Estimates, from a fitted model

# ML-estimated bandgap [electronvolts]
AlCsHf2S6 (R-3m, no. 166) 2.53
Mo0.995W0.005Se2 1.42
Rb2NaGaAs2 (Ibam, no. 72) 1.10
SrCo2Sb0.05O2.95 1.80
ErH3 2.55
Ba10Ge16(Bi2O17)3 3.58
LiAgIn2GeTe6 0.89
KAgTe 1.45